Rough figures, taken from calculations and perturbed at random.

For Hf on In's site next to N on O's site in bixbyite In2O3 (Ia-3), the lowest total energy found for defects 3.83 Å apart minus that of the nearest pair in the 0 charge state expected from approximate r2SCAN meta-GGA is about -0.24 eV.
Checked the approximate r2SCAN meta-GGA lowest total energy found for defects 3.64 Å apart minus that of the nearest pair in the 0 charge state for a Ga-on-Mg substitution adjacent to a N-on-O substitution in rock salt magnesium oxide and got 0.96 eV.
We report the approximate r2SCAN meta-GGA lowest total energy found for defects 3.39 Å apart minus that of the nearest pair in the 0 charge state for F on O's site next to Y on Ge's site in alpha-quartz GeO2 (P3121) as about 1.31 eV.
We consider a F-on-N substitution adjacent to a Si-on-Ga substitution in wurtzite gallium nitride, for which the approximate r2SCAN meta-GGA lowest total energy found for defects 3.74 Å apart minus that of the nearest pair in the +3 charge state is about -0.59 eV.
Here the lowest total energy found for defects 4.27 Å apart minus that of the nearest pair in the -3 charge state for a Ca-on-Zr substitution adjacent to a N-on-O substitution in monoclinic zirconium dioxide is given by approximate r2SCAN meta-GGA as about -0.28 eV.
The short answer is that the approximate r2SCAN meta-GGA lowest total energy found for defects 4.6 Å apart minus that of the nearest pair in the 0 charge state for an O-on-S substitution adjacent to the W vacancy in 2H-tungsten disulfide is about 0.50 eV.
The approximate r2SCAN meta-GGA value of the lowest total energy found for defects 5.06 Å apart minus that of the nearest pair in the -1 charge state for a N-on-S substitution adjacent to the W vacancy in tungstenite (tungsten disulfide) (P6$_{3}$/mmc) is -0.95 eV.
The approximate r2SCAN meta-GGA lowest total energy found for defects 4.6 Å apart minus that of the nearest pair in the -4 charge state for a C-on-O substitution adjacent to a Ca-on-Hf substitution in monoclinic hafnia (P2$_{1}$/c) is -0.7 eV.
As for a C-on-O substitution adjacent to a Mo-on-In substitution in cubic indium(III) oxide (remark: a level of C_O–Mo_In may be missing), the lowest total energy found for defects 4.31 Å apart minus that of the nearest pair in the +1 charge state with approximate r2SCAN meta-GGA comes out at about 2.11 eV.
[approximate r2SCAN meta-GGA] The lowest total energy found for defects 4.01 Å apart minus that of the nearest pair in the 0 charge state for an Al-on-Si substitution adjacent to a F-on-O substitution in zircon (ZrSiO$_{4}$) is about 0.38 eV.
Note on Al on a lattice site adjacent to As on a lattice site in cubic diamond (carbon): lowest total energy found for defects 2.52 Å apart minus that of the nearest pair in the 0 charge state with approximate r2SCAN meta-GGA is -1.7 eV.
Note that the approximate r2SCAN meta-GGA lowest total energy found for defects 3.87 Å apart minus that of the nearest pair in the +3 charge state for Nb on Ti's site next to a vacancy of O in anatase TiO2 (I41/amd) is about -0.5 eV.
Evaluating the lowest total energy found for defects 2.95 Å apart minus that of the nearest pair in the -1 charge state for Be on a lattice site adjacent to P on a lattice site in cubic diamond (carbon) with approximate r2SCAN meta-GGA gives about 0.2 eV.
Approximate r2SCAN meta-GGA lowest total energy found for defects 3.57 Å apart minus that of the nearest pair in the -1 charge state for a F-on-O substitution adjacent to a Mg-on-Hf substitution in baddeleyite-type hafnia: about 0.45 eV.
